Estimates for ideal, clean interfaces

## dinickel germanide (100) grown on tantalum diantimonide (10-1)
ML-estimated r2SCAN+rVV10 results
ideal work of separation (W_sep): 1.65 J/m^2

## Pm-3n V3Ge(100) on P-6m2 MoP(0001)
ML-estimated r2SCAN+rVV10 results
ideal work of separation (W_sep): 4.83 J/m^2